Machine-learning estimates, not calculations

According to ML-HSE06, the first-neighbour pair formed by Ba at a site normally held by Hf and Li at a site normally held by Hf in monoclinic HfO2 (remark: shallow levels aren't counted) has an energy of the -1/-3 transition above the valence band top of 1.96 eV.
According to surrogate HSE06, a complex of the Sr-on-Hf substitution and substitutional Zr on the Hf site at nearest-neighbour separation in zircon-type HfSiO4 (remark: shallow levels aren't counted) has a -2/-3 thermodynamic level (from VBM) of 6.81 eV.
According to ML-r2SCAN, migration of interstitial Mn in Si2N2O in Cmc21 (orthorhombic, charge +2) has a diffusion barrier of 0.5 eV.
According to ML-predicted HSE06, a complex of N occupying one O site and a single Sr atom replacing Al at nearest-neighbour separation in α-Al2O3 has a binding energy associated with N_O(+1) + Sr_Al(-1) → N_O–Sr_Al(0) of 1.58 eV.
According to estimated HSE06, the nearest-neighbour pair of a single Ag atom replacing Ca and one As atom in place of a host F atom in CaF2 in Fm-3m (remark: shallow levels aren't counted) has a +1/0 level relative to the VBM of 3.85 eV.
According to ML-estimated HSE06, a single Bi atom replacing Si paired with the Ga_C substitutional defect at nearest-neighbour distance in 4H-SiC in P63mc (remark: shallow levels aren't counted) has a 0/-2 thermodynamic level (from VBM) of 2.94 eV.
According to ML-predicted r2SCAN, interstitially diffusing Pd, q = +1 in Y2O3 (bixbyite) has a hopping barrier for long-range diffusion of 0.91 eV.
According to surrogate r2SCAN, the -3 state of Fe_Zn bound to a nearest-neighbour Zn vacancy in ZnSe in F-43m (zinc-blende) has a rate-limiting migration barrier of 1.3 eV.
At the ML-estimated HSE06 level, an In_Zr substitution paired with a Ti_Zr substitution in zircon, ZrSiO4 (remark: shallow levels aren't counted) shows a transition level above valence band (-2/-3) of 6.35 eV.
At the ML-predicted HSE06 level, manganese replacing a carbon atom next to a Be_i interstitial in cubic diamond (C) shows a neutral complex dissociation energy of 1.9 eV.
According to ML-HSE06, an empty W lattice site in the first coordination shell of a single Cu interstitial in bulk 2H-WS2 has a binding energy (attraction positive) for v_W(-2) + Cu_i(0) → v_W–Cu_i(-2) of 2.25 eV.
At the ML-estimated HSE06 level, a P_In substitution paired with phosphorus on the oxygen site in bixbyite In2O3 in Ia-3 shows a complex binding energy for total charge +1 of 2.25 eV.
At the ML-predicted r2SCAN level, the Zn_Ir-V_Ir pair in Ir in Fm-3m (fcc) shows a migration enthalpy of 2.35 eV.
At the ML-estimated HSE06 level, the V_Ga-Cl_i complex in zinc-blende GaP in F-43m shows a reaction energy gain for v_Ga(0) + Cl_i(+1) → v_Ga–Cl_i(+1) of 1.74 eV.
According to ML-predicted HSE06, a single As atom replacing O paired with one Co atom in an interstitial position at nearest-neighbour distance in rutile TiO2 (remark: shallow levels aren't counted) has a ε(0/-1) above the valence band maximum of 3.12 eV.
According to ML-predicted HSE06, the nearest-neighbour configuration of a single S atom replacing O and Mn on the Zn sublattice in wurtzite ZnO has a binding energy (positive if they attract) (Mn_Zn(0) + S_O(0) → Mn_Zn–S_O(0)) of 0.13 eV.
According to ML-predicted HSE, an interstitial vanadium atom next to an interstitial vanadium atom in beta-gallium sesquioxide has a binding energy for neutral pair from neutral constituents (energy released on pairing) of 1.08 eV.
At the estimated HSE06 level, In on Zr's site next to Zn on Zr's site in Hf0.5Zr0.5O2 in hafnia's polar orthorhombic form, with Hf and Zr in alternate (001) planes shows an equilibrium binding energy at the conduction band's bottom of -0.32 eV.
At the estimated HSE06 level, a Nb_La substitution next to an extra, interstitial C atom in hexagonal La2O3 (remark: shallow levels aren't counted) shows a +4/+2 level, VBM-referenced of 2.71 eV.
According to ML-predicted r2SCAN, the -2 state of vacancy-assisted Ba on Zn sites (with V_Zn) in zinc-blende ZnS has a long-range migration barrier of 1.85 eV.
At the ML-estimated HSE06 level, a nearest-neighbor pair of a F interstitial and Y at a Si site in quartz (SiO2) in P3221 (remark: shallow levels aren't counted) shows a 0/-1 level relative to the VBM of 2.38 eV.
At the ML-predicted HSE06 level, boron at a silicon site next to substitutional gallium on the silicon sublattice in c-Si shows a charge-neutral pair binding energy of 0.2 eV.
At the estimated r2SCAN level, vacancy-mediated selenium diffusion in Si3N4 in P63/m (β-phase, on N's site, paired with a vacancy of N, charge +2) shows a migration enthalpy of 4.97 eV.
According to ML-predicted HSE06, the Mg_Sn-Ti_Sn complex in rutile SnO2 in P42/mnm (remark: shallow levels aren't counted) has a +1/0 thermodynamic level (from VBM) of 0.48 eV.